Estimates for ideal, clean interfaces

## SrTa2O6(100)/SrNb2O6(010)
estimated r2SCAN+rVV10 results
interfacial work of separation: 1.89 J/m^2